# Properties predicted by machine learning for known or invented materials

Task: estimate the ML-r²SCAN+rVV10 result for triclinic C2S7Cl6 (P-1, no. 2).
Answer: electron effective mass 3.6 m_e

Task: estimate the ML-r²SCAN+rVV10 result for monoclinic C12H16B2Ti (P2_1/c, no. 14).
Answer: electron effective mass 11.7 m_e

Task: estimate the ML-r²SCAN+U result for triclinic Co2Ni3GeWO10 (P-1, no. 2).
Answer: electron effective mass 4.0 m_e

Q: What does ML-r²SCAN give for Na4Sn2S5 (P-1)?
A: The electron effective mass is 0.80 m_e.

Task: estimate the ML-r²SCAN+rVV10 result for C14H15N5S (P-1).
Answer: electron effective mass 6.2 m_e

Task: estimate the ML-r²SCAN result for RaBeF4 (Pnma).
Answer: electron effective mass 0.50 m_e

Q: What does ML-r²SCAN give for orthorhombic NaHoTaBeO5 (Pnma, no. 62)?
A: The electron effective mass is 2.15 m_e.

Task: estimate the ML-r²SCAN+rVV10 result for tetragonal Rb2KCa2Br7 (I4/mmm, no. 139).
Answer: electron effective mass 0.40 m_e

Task: estimate the ML-r²SCAN+rVV10 result for triclinic Ge26Na20B2Cl2N4O4 (P-1, no. 2).
Answer: electron effective mass 0.42 m_e

Task: estimate the ML-r²SCAN+U result for orthorhombic Cs2LiCoO4 (Fddd, no. 70).
Answer: electron effective mass 18.9 m_e

Task: estimate the ML-HSE06 result for Ba3IrO6 (R-3).
Answer: electron effective mass 2.39 m_e

Q: What does ML-r²SCAN+U give for triclinic Tl2Fe2As3PO16 (P-1, no. 2)?
A: The electron effective mass is 3.7 m_e.

Task: estimate the ML-r²SCAN+rVV10 result for rhombohedral LiCr4Au3Se8 (R3m, no. 160).
Answer: electron effective mass 0.80 m_e

Task: estimate the ML-r²SCAN result for monoclinic TaO(SeO4) (C2/c, no. 15).
Answer: electron effective mass 1.34 m_e

Task: estimate the ML-r²SCAN result for monoclinic Li11TiSb5 (Cm, no. 8).
Answer: electron effective mass 1.77 m_e

Q: What does ML-r²SCAN give for monoclinic Sr2Ag2TiS5 (C2/m, no. 12)?
A: The electron effective mass is 0.80 m_e.